ML estimates for known or invented materials

ML-r2SCAN meta-GGA gives Na3Be4Ag4Sb2P3 (P1) (at T = 300 K) a phonon thermal conductivity (κ_ph) of 1.19 W/m-K.